Machine-learning estimates, not calculations

Cu2ZnSnSe4(100)/BaSnO3(100) by ML-estimated r2SCAN+rVV10 → work of separation 0.5 J/m²
ThRh3(110)/Nb3B2(111) by ML-estimated r2SCAN+rVV10 → work of separation 5.2 J/m²
SmRh(110)/TaIr3(110) by ML-estimated r2SCAN+rVV10 → work of separation 4.1 J/m²
BaSrTi2O6(110) [perovskite (100)]/HfSe3(001) by ML-estimated r2SCAN+rVV10 → work of separation 0.5 J/m²
TiC(100)/cubic CdS(100) by ML-estimated r2SCAN+rVV10 (remark: this method failed a lab check: work of separation) → work of separation 0.8 J/m²
Au(111)/Co2FeAl(111) by ML-estimated r2SCAN+rVV10 → work of separation 3.2 J/m²
P-3m1 SiTe2(0001) on I4/mcm Ta2B(101) by ML-estimated r2SCAN+rVV10 → work of separation 2.9 J/m²
YIr2(110)/Si2N2O(110) by ML-estimated r2SCAN+rVV10 (remark: this method failed a lab check: work of separation) → work of separation 2.4 J/m²